crystal & space group & system & theory & remark & result \\
\hline
CuPd$_2$Si$_8$ & C2/m & - & ML-r²SCAN & - & ρλ 27.2 ×10⁻¹⁶ Ω m² \\
Y$_3$Fe$_2$Ga$_3$O$_{12}$ garnet & - & (110) surface plane & ML-r2SCAN+U+rVV10 & - & direction-averaged surface stress (tensile positive) -0.03 N/m \\
Ba$_6$Y$_3$U$_2$V & P$\bar{3}$m1 & - & ML-r²SCAN & - & mass per unit volume 5.13 g/cm^3 \\
Sc$_5$Ir$_6$In & Immm & - & ML-r²SCAN & - & figure of merit ρλ along the optimal transport axis 53.8 ×10⁻¹⁶ Ω m² \\
Sr$_2$Ta$_3$O$_8$ & R$\bar{3}$m & - & ML-r2SCAN+U & - & tensile modulus 122 GPa \\
YMg5Pt2 & Immm & - & ML-r²SCAN & - & stiffness coefficient c$_{11}$ 90 GPa \\
CoScO$_3$ & Cmcm & - & ML-r2SCAN+U & - & site magnetic moment (max.) 2.20 Bohr magnetons \\
PtSc$_2$Au$_3$ & P4/mmm & - & ML-r²SCAN & - & optical dielectric constant (imaginary part, 633 nm) 9.5 \\
MnCu$_2$Pt$_3$ & Pmmm & - & ML-r²SCAN & - & site magnetic moment (max.) 3.9 Bohr magnetons \\
BaSm$_2$ZrTi$_2$O$_{10}$ & R$\bar{3}$m & - & ML-r²SCAN & - & cohesive energy with SOC 6.93 eV per atom \\
CuCoSe2S2 & P21/c & - & ML-optB86b-vdW & - & mass per unit volume 5.75 g/cm^3 \\
DyNi3Mn4O12 & #204 & - & ML-r2SCAN+U & - & ε″ (interband, 3 eV) 5.12 \\
CdMg$_4$S$_5$ & P3m1 & - & ML-r²SCAN & - & largest longitudinal piezoelectric voltage constant 150 mV m/N \\
RhCuZr2 & Pmc21 & - & ML-r²SCAN & - & CIELAB lightness L* 76.6 \\
Ba2FePbS5 & #62 & - & ML-r2SCAN+rVV10 and PBEsol+U & - & high-frequency polarizability α$_∞$ 39.3 Å³ per formula unit \\
C$_6$F$_2$Cl$_4$ & P2$_1$/c & - & ML-r2SCAN+rVV10 & - & energy separation between the two lowest conduction bands 0.02 eV \\
Pt(NH3)2Cl2 & P4/mnc & - & ML-r2SCAN shifted to the HSE06 gap + SOC & - & n$_{⊥c}$ (λ = 589 nm) 1.98 \\
La$_5$SiSn$_4$Pt$_4$Au & I$\bar{4}$m2 & - & ML-r²SCAN & - & maximum ρλ over the transport axes 65 ×10⁻¹⁶ Ω m² \\
BeSiAsP & I2$_1$2$_1$2$_1$ & C$_{As}$ center, in the growth that favours it most & ML-r2SCAN with HSE06 band edges & further charges may be stable & defect formation energy at the valence band maximum (q = 0) 2.38 eV \\
CoRh5 & C2/m & - & ML-r²SCAN & - & magnetic polarization J 0.310 T \\
ScSnS$_2$Cl & Pnma & - & ML-r²SCAN & - & B/G ratio 1.50 \\
Ti$_5$Ta$_3$Nb$_8$ & Im$\bar{3}$m & - & ML-r²SCAN & - & tensile modulus 87 GPa \\
Cu$_2$SiSe$_3$ & Cmc2$_1$ & Mg$_{i}$ center & ML-r2SCAN+rVV10, against HSE06's band edges & - & deepest defect transition level, from the nearer of the VBM and CBM 0.56 eV \\
lead aluminate & Ama2 & - & ML-r²SCAN & - & maximum e$_{31}$,f of a clamped film 1.09 C m⁻² \\